SnN2Te2(100) surface (space group C2/m) was studied in ML-RPBE, where its adsorption energy of H by RPBE equals 0.40 eV.

Within ML-r²SCAN+rVV10 with HSE06 band edges, single-layer PdS2 on a Cr(110) electrode (remark: this method failed a lab check) is found to have an electron barrier of 1.13 eV.

Within ML-DFT-r2SCAN, CaAg5In (space group Pnma) is found to have an estimated band gap of 0.00 eV.

Ti25In6GaSb3 (space group P-31m) was studied in ML-DFT-r2SCAN, where its plasma frequency equals 1.56 eV.